Neural-network predictions for possibly hypothetical materials:

ML-r²SCAN, quasi-harmonic to first order gives Ti₂Ni₂₁B₆ (Fm3̄m) a direction-averaged linear expansion coefficient αL(300 K) computed with the r2SCAN functional of 9.5 ppm/°C.
ML-HSE06 gives Mg2SnTi3(AsO4)6 (R3) an estimated energy gap of 3.03 eV.
ML-r²SCAN+rVV10 with HSE06 band edges predicts that a NaF(100) (Fm3̄m)/Cu₂ZnSnS₄(001) (I4̄) junction has a VBM of NaF relative to Cu₂ZnSnS₄ of -4.41 eV.
ML-r2SCAN gives YNO4 (I41/amd) an estimated energy gap of 4.21 eV.
ML-HSE06 + spin-orbit coupling predicts that the Mg₀.₈₁₂₅Zn₀.₁₈₇₅S–GaP₀.₆₈₇₅As₀.₃₁₂₅ heterointerface grown on Si₀.₅Ge₀.₅(110) (remark: this method failed a lab check) has a CBM of GaAs₀.₃₁₂₅P₀.₆₈₇₅ relative to Zn₀.₁₈₇₅Mg₀.₈₁₂₅S of -0.17 eV.
ML-r²SCAN with HSE06 band edges gives Na incorporated on the K sublattice in KGaAs₂O₇ (P1̄) (remark: further charges may be stable) a charge-state transition level (0/1-) referenced to the VBM of 4.90 eV.
ML-r2SCAN gives Ga₆Ni₅Sn₂Au₅ (P2/m) an estimated energy gap of 0.00 eV.
ML-HSE06 on a learned potential's paths gives migration of the O vacancy in Ir₄SO₇ (P4₂/mmc) (ion charge: -2, path: the easiest) a diffusion barrier of 2.34 eV.
ML-HSE06 + spin-orbit coupling gives the GaN–Mg₀.₁₈₇₅Cd₀.₀₆₂₅Zn₀.₇₅O heterointerface grown on GaN(0001) (remark: this method failed a lab check) a CBM of Mg₀.₁₈₇₅Cd₀.₀₆₂₅Zn₀.₇₅O relative to GaN of -0.31 eV.
ML-r²SCAN and r²SCAN+rVV10 predicts that Y₂OSe₂ (Immm) has an ion-clamped dielectric constant of 5.85.
ML-HSE06 gives Sr₂TmTaO₆ (Imm2) an ion-clamped dielectric constant of 3.82.
ML-r2SCAN gives amorphous Fe₇₁B₁₅P₁₄ (at.%) (remark: a learned potential made the glass) a formation energy of -0.08 eV/atom.
ML-r2SCAN gives SrYMg₂ (Cmcm) a free-carrier plasma frequency of 2.85 eV.
ML-r²SCAN+rVV10 gives a film of CaF₂(111) (Fm3̄m) on TbNiSb(110) (F4̄3m) (remark: this method failed a lab check) a work per unit area to separate the interface into two free surfaces of 0.73 J/m^2.
ML-r2SCAN gives the (112̄6) face of Sc₃TaRu₄ (R3̄m) an E_surf of 2.53 J/m^2.
ML-r²SCAN+rVV10 gives amorphous SnO₂–HfO₂–In₂O₃ (52.6 mol% SnO₂, 33.1 mol% HfO₂, 14.3 mol% In₂O₃) (remark: a learned potential made the glass) a density ρ of 7.49 g/cm^3.